Machine-learning estimates, not calculations

When FePt (100) (P4/mmm) grown on LaNi<sub>2</sub> (100) (Fd-3m) is calculated with ML-estimated r2SCAN+rVV10, the work of separation is 3.63 J m-2.
When Fe<sub>3</sub>Al<sub>2</sub>Si<sub>4</sub> (001) (Cmcm) grown on TaSi<sub>2</sub> (10-11) (P6<sub>4</sub>22) is calculated with ML-estimated r2SCAN+rVV10, the work of separation is 3.63 J m-2.
When YSi (001) (Cmcm) grown on Sr<sub>2</sub>Sn (101) (Pnma) is calculated with ML-estimated r2SCAN+rVV10 (remark: this method failed a lab check: work of separation), the work of separation is 1.38 J m-2.
When Cmcm CrB(010) on P21/m Ir4Si5(001) is calculated with ML-estimated r2SCAN+rVV10, the work of separation is 4.66 J m-2.
We ran ML-estimated r2SCAN+rVV10 on LaGaO<sub>3</sub> (010) (orthorhombic perovskite structure) covered by W (110) (remark: this method failed a lab check: a work of adhesion's change between two substrates) and found that its work of separation is 2.88 J m-2.
We ran ML-estimated r2SCAN+rVV10 on Cr<sub>2</sub>O<sub>3</sub> (01-12) (R-3c) grown on Si<sub>2</sub>N<sub>2</sub>O (110) (Cmc2<sub>1</sub>) and found that its work of separation is 3.14 J m-2.
When Cu(001) on Ga-ended Ti2GaC(0001) (211 MAX structure) is calculated with ML-estimated r2SCAN+rVV10 (remark: this method has passed no lab check, and failed one on pairs that react), the work of separation is 3.19 J m-2.
We ran ML-estimated r2SCAN+rVV10 on I4/mmm Y2BiO2(001) on P21/c Ca3WO6(010) (remark: this method failed a lab check: work of separation) and found that its work of separation is 1.93 J m-2.
We ran ML-estimated r2SCAN+rVV10 on I41/a CaZnF4(112) on R-3m Bi2GeTe4(0001) and found that its work of separation is 0.26 J m-2.
When Nb<sub>4</sub>O<sub>5</sub> (101) (P4<sub>2</sub>/nmc) grown on SrGa<sub>4</sub> (103) (I4/mmm) is calculated with ML-estimated r2SCAN+rVV10, the work of separation is 1.77 J m-2.
When P4/nmm HfSiS(001) on Fm-3m Co(100) is calculated with ML-estimated r2SCAN+rVV10, the work of separation is 2.23 J m-2.
When AlNbO<sub>4</sub> (001) (C2/m) grown on PbF<sub>2</sub> (111) (Fm-3m) is calculated with ML-estimated r2SCAN+rVV10, the work of separation is 0.76 J m-2.
When LaZn (110) (Pm-3m) grown on NiSi<sub>3</sub>P<sub>4</sub> (102) (I-42m) is calculated with ML-estimated r2SCAN+rVV10 (remark: this method failed a lab check: work of separation), the work of separation is 2.28 J m-2.
When FeAl<sub>3</sub>Si<sub>2</sub> (001) (Pbcn) grown on PbS (100) (Fm-3m) is calculated with ML-estimated r2SCAN+rVV10 (remark: this method failed a lab check: work of separation), the work of separation is 1.44 J m-2.
We ran ML-estimated r2SCAN+rVV10 on Si-ended CoSi (111) (FeSi structure) covered by TiN (001) (remark: this method has passed no lab check, and failed one on pairs that react) and found that its work of separation is 1.88 J m-2.
When TiAl (001) (P4/mmm) grown on As<sub>2</sub>S<sub>3</sub> (010) (P2<sub>1</sub>/c) is calculated with ML-estimated r2SCAN+rVV10 (remark: this method failed a lab check: work of separation), the work of separation is 4.04 J m-2.
When Fm-3m CaTe(100) on F-43m AlSb(110) is calculated with ML-estimated r2SCAN+rVV10, the work of separation is 0.26 J m-2.
We ran ML-estimated r2SCAN+rVV10 on CoGa (111) (Pm-3m) grown on Os (10-10) (P6<sub>3</sub>/mmc) and found that its work of separation is 5.06 J m-2.
We ran ML-estimated r2SCAN+rVV10 on I4/mmm Pt2Si(112) on I4/mmm Ba2ZnN2(001) (remark: this method failed a lab check: work of separation) and found that its work of separation is 1.34 J m-2.
When Sr<sub>3</sub>As<sub>4</sub> (110) (Fdd2) grown on FeAs<sub>2</sub> (101) (Pnnm) is calculated with ML-estimated r2SCAN+rVV10, the work of separation is 1.12 J m-2.
When Sc-ended ScB<sub>2</sub> (11−21) (aluminium diboride structure) covered by Ce (001) is calculated with ML-estimated r2SCAN+rVV10 (remark: this method has passed no lab check, and failed one on pairs that react), the work of separation is 2.17 J m-2.
We ran ML-estimated r2SCAN+rVV10 on NdB<sub>6</sub> (111) (Pm-3m) grown on BaAg<sub>2</sub> (011) (Imma) and found that its work of separation is 1.06 J m-2.
When VIr<sub>3</sub> (100) (Pm-3m) grown on Y<sub>4</sub>C<sub>5</sub> (100) (Pbam) is calculated with ML-estimated r2SCAN+rVV10, the work of separation is 2.93 J m-2.
We ran ML-estimated r2SCAN+rVV10 on Mo<sub>2</sub>N (101) (I4<sub>1</sub>/amd) grown on Al (100) (Fm-3m) and found that its work of separation is 3.9 J m-2.